Estimates for ideal, clean interfaces

| formula | method | remark | work of interfacial separation [J m-2] |
|---|---|---|---|
| CeO2(111) covered by YGe(010) | estimated r2SCAN+rVV10 | this method failed a lab check: work of separation | 2.07 |